Estimates for ideal, clean interfaces

Calculations on a tetragonal CoGa$_{3}$(001)/rock-salt LiF(100) stack with ML-r2SCAN+rVV10 (remark: this method failed a lab check: work of separation) yield a work of separation per unit area of 0.39 J m-2.
Calculations on C2/m CoGe(100) on I4/mmm Sr2TiO4(001) with ML-r2SCAN+rVV10 (remark: this method failed a lab check: work of separation) yield a work of separation per unit area of 1.24 J m-2.
Calculations on P63/mmc PdTe(0001) on Pbca ZnAs(001) with ML-r2SCAN+rVV10 (remark: this method failed a lab check: work of separation) yield a work of separation per unit area of 1.39 J m-2.
Calculations on Fm-3m Ac(111) on Fd-3m Si(111) with ML-r2SCAN+rVV10 (remark: this method failed a lab check: work of separation) yield a work of separation per unit area of 3.09 J m-2.
Calculations on a tetragonal NbAs(103)/orthorhombic Ag$_{5}$SbS$_{4}$(010) stack with ML-r2SCAN+rVV10 (remark: this method failed a lab check: work of separation) yield a work of separation per unit area of 0.94 J m-2.
With ML-r2SCAN+rVV10, we obtain for a cubic ScSe(100)/orthorhombic Ru$_{4}$Si$_{3}$(001) stack a work of separation per unit area of 2.47 J m-2.
Calculations on a cubic HoTl(111)/hexagonal YCu$_{5}$(11$\bar{2}$1) stack with ML-r2SCAN+rVV10 yield a work of separation per unit area of 2.56 J m-2.
With ML-r2SCAN+rVV10, we obtain for R-3m RbSmS2(11-20) on P21212 As2SO6(001) a work of separation per unit area of 0.58 J m-2.
With ML-r2SCAN+rVV10, we obtain for an orthorhombic GeSe(001)/cubic Cu$_{3}$NbS$_{4}$(110) stack a work of separation per unit area of 0.51 J m-2.
Calculations on the interface between Ga(010) and rutile-structured RuO$_{2}$(101) with ML-r2SCAN+rVV10 (remark: this method has passed no lab check, and failed one on pairs that react) yield an interface separation energy of 2.44 J m-2.
Calculations on Fm-3m Cu(110) on R-3m RbLuO2(10-14) with ML-r2SCAN+rVV10 (remark: this method failed a lab check: work of separation) yield a work of separation per unit area of 0.82 J m-2.
With ML-r2SCAN+rVV10, we obtain for a hexagonal Nb$_{2}$AlC(0001)/cubic Si(110) stack (remark: this method failed a lab check: work of separation) a work of separation per unit area of 4.26 J m-2.